Surrogate-model predictions for possibly hypothetical materials

With an ML model of a learned potential, we obtain for amorphous Sb59Y41 oxide a density of 4.79 g/cm³.